Machine-learning estimates, not calculations

4H-CSi [P6_3mc], tin–fluorine defect pair (Sn_Si–F_i); ML-estimated HSE (remark: shallow levels aren't counted); (1+/1−) level relative to the valence band maximum 0.84 eV
monoclinic HfO2 [P2_1/c], vacancy–iron defect pair (V_Hf–Fe_i); ML-HSE (remark: shallow levels aren't counted); (0/1−) level relative to the valence band maximum 2.09 eV